Surrogate-model predictions

Compound & Symmetry & Case & Functional & Valence band maximum below the vacuum level [eV] \\
\hline
Ba$_{3}$Ga$_{2}$N$_{4}$ & Pnna & (001) surface plane & ML-DFT-r2SCAN & 1.79 \\